Machine-learning estimates, not calculations

ML-r²SCAN+rVV10 gives the Ta3B2(100) [P4/mbm]/Ag2BaS2(0001) [P-3m1] interface (remark: this method failed a lab check: work of separation) a work of separation of 2.5 J/m².
ML-r²SCAN+rVV10 gives the MoO2(100)–Fe(110) interface (remark: this method has passed no lab check, and failed one on pairs that react) a work of separation of 2.6 J/m².
ML-r²SCAN+rVV10 gives C2/m CuAl(001) on R-3m Cs2O(0001) (remark: this method failed a lab check: work of separation) a work of separation of 0.5 J/m².
ML-r²SCAN+rVV10 predicts that the Fe2B(001) [I4/mcm]/AlAs(100) [F-43m] interface (remark: this method failed a lab check: work of separation) has a work of separation of 2.6 J/m².
ML-r²SCAN+rVV10 predicts that the Co2MnGa(100) [Fm-3m]/Ti3AlN(100) [Pm-3m] interface has a work of separation of 5.3 J/m².
ML-r²SCAN+rVV10 gives the Si2N2O(110) [Cmc21]/Zn2PN3(100) [Cmc21] interface a work of separation of 2.7 J/m².
ML-r²SCAN+rVV10 predicts that the Na2HgO2(110) [I4/mmm]/Si2CN4(100) [Aea2] interface has a work of separation of 1.7 J/m².
ML-r²SCAN+rVV10 gives the NbAu2(10-10) [P6/mmm]/TlCl(110) [Pm-3m] interface (remark: this method failed a lab check: work of separation) a work of separation of 1.4 J/m².
ML-r²SCAN+rVV10 predicts that I4/mcm Hf2Ge(112) on Pm-3m TbHg(110) has a work of separation of 2.7 J/m².
ML-r²SCAN+rVV10 gives Pm-3m TiRe(111) on P4/mbm Hf3Si2(111) a work of separation of 4.7 J/m².
ML-r²SCAN+rVV10 predicts that Pm-3m TiIr3(100) on P42/mnm V8N(110) has a work of separation of 5.9 J/m².
ML-r²SCAN+rVV10 gives the TbN(100) [Fm-3m]/ZnS(100) [F-43m] interface a work of separation of 1.1 J/m².
ML-r²SCAN+rVV10 predicts that Pm-3m HfIr3(110) on Fm-3m CaS(100) (remark: this method failed a lab check: work of separation) has a work of separation of 1.6 J/m².
ML-r²SCAN+rVV10 predicts that Au(001) on TiSi2(111) (C49 structure) (remark: this method has passed no lab check, and failed one on pairs that react) has a work of separation of 2.2 J/m².
ML-r²SCAN+rVV10 gives the TaN(100) [Fm-3m]/Tc(10-11) [P63/mmc] interface a work of separation of 4.2 J/m².
ML-r²SCAN+rVV10 gives Bi(0001) on LaScO3(100) (orthorhombic perovskite structure) (remark: this method failed a lab check: a work of adhesion's change between two substrates) a work of separation of 0.4 J/m².
ML-r²SCAN+rVV10 gives the TbHg(100) [Pm-3m]/MgTe(10-10) [P63mc] interface (remark: this method failed a lab check: work of separation) a work of separation of 1.3 J/m².
ML-r²SCAN+rVV10 gives the Bi3Se4(0001) [R-3m]/Bi2Ir2O7(111) [Fd-3m] interface a work of separation of 1 J/m².
ML-r²SCAN+rVV10 gives the SiC(110) [F-43m]/La3TaO7(110) [Cmcm] interface a work of separation of 1.8 J/m².
ML-r²SCAN+rVV10 predicts that the K2Se3(110) [Cmc21]/ScCl3(0001) [R-3] interface has a work of separation of 0.2 J/m².
ML-r²SCAN+rVV10 gives the MoO2(010) [P21/c]/WC(10-10) [P-6m2] interface a work of separation of 1.4 J/m².
ML-r²SCAN+rVV10 gives the YOF(01-12) [R-3m]/Ta2O5(111) [C2/c] interface a work of separation of 1.7 J/m².
ML-r²SCAN+rVV10 gives the Co2MnSn(110) [Fm-3m]/Cu2O(110) [Pn-3m] interface (remark: this method failed a lab check: work of separation) a work of separation of 2.2 J/m².
ML-r²SCAN+rVV10 predicts that the MoSi2(001) [I4/mmm]/Fe(110) [Im-3m] interface has a work of separation of 4.5 J/m².